Mg3NbPd12 in P4/mmm
functional: ML-r2SCAN
remark: without LO-TO splitting
highest-frequency Γ mode without LO–TO splitting: 259 cm-1

ScCe2ZrS6 in R3
functional: ML-r2SCAN
estimated band gap E_g: 0.00 eV

Ni20P6Si3 in Fm-3m
functional: ML-PBEsol
incompressibility: 221 GPa

a-Ge0.6Pr0.4O1.8/ML WSe2
functional: ML-r2SCAN with hybrid band edges
remark: a learned potential made the glass; this method failed a lab check; 4f levels left out
conduction band offset of the insulator with respect to the semiconductor: 1.02 eV

Ca4Cu3In in Pmm2
functional: ML-r2SCAN
formation energy per atom: -0.18 eV atom⁻¹

cubic magnesium dioxide, S substitutional on O
functional: ML-r2SCAN with HSE06 band edges
remark: further charges may be stable
ε(+/0) − E_v: 1.37 eV

Pt3Sb in Pm-3m, Pt and Sb on each other's sites, charge: 0
functional: ML-r2SCAN
swap energy ΔE_swap for two nearby atoms: 1.04 eV

double perovskite yttrium nickel manganite
functional: ML-r2SCAN+U and HSE06
ε(0): 16.8

Ni5Si3Tb2 in P4/mbm
functional: ML-r2SCAN
ħω_p: 2.84 eV

Ac3TaO7 in C2221, at 300 K
functional: ML-r2SCAN
lattice thermal conductivity κ_pure of isotopically pure material: 2.22 W m-1 K-1

cubic KMgF3 (100)/orthorhombic MgNb2O6 (010)
functional: ML-r2SCAN+rVV10 with HSE06 band edges
valence band offset of the film with respect to the substrate: -1.75 eV

CdTe2Zn in I-42d, Li substitutional on Zn
functional: an ML model of the study of a defect (r2SCAN+rVV10, against HSE06's band edges)
remark: further charges may be stable
defect formation energy (DFE) with E_F at the center of the band gap, under defect-favoring growth conditions: -0.02 eV